Estimates, from a fitted model

# ML-estimated thermal expansion coefficient [10⁻⁶/K]; ML-estimated average volume per atom [Å³]
Fe6As = 11.8, 12.26
SrNiPt3O8 = 8.7, 13.64
NaCr(MoO4)2 (space group P-1, No. 2) = 15.0, 13.87
BeFe2O4 = 8.3, 9.59
Cu6SiGe2C5 = 12.7, 13.39
RbCe0.71La0.29Se2 = 15.8, 33.5
Rh2Se0.03S2.97 = 8.7, 15.57
Al6P = 14.0, 18.20
Sr1.9Pr0.1RuO4 = 10.2, 13.72
Na4Bi2C5O15 = 23.4, 12.38
LaAgSeO = 14.1, 19.79
Hf3PdS8 = 9.3, 21.1
Zr0.4Hf3.6TaC4.7 = 7.3, 12.43
Te0.2CSe1.8 = 25.1, 28.7
Cs2P4S3O14 = 25.2, 16.57
Cs3Rb4Ge2F15 = 28.0, 19.30
CoFeO3 = 9.1, 9.50
AsH3C2O14 = 28.9, 13.11
Al0.52Sc0.48N = 6.2, 11.12
Tb2Mo4C3N3 = 8.0, 11.92
Mg2Os2O7 (space group Fd-3m) = 5.1, 10.84
Os2Cl5O4 = 27.8, 21.0
KSmW2O8 = 10.7, 13.59
Yb0.3Ni3.96Fe0.04Sb12 = 12.3, 22.9